trigonal SrGeTeO₆(0001) covered by tetragonal TeO₂(101) was studied in ML-r²SCAN+rVV10 with HSE06 band edges, where its valence band offset Ev(TeO₂) − Ev(SrGeTeO₆) equals 0.11 eV.
Within ML-r2SCAN, the (110) surface plane of CoZnS₂ (#26) is found to have a surface energy γ of 0.60 J/m^2.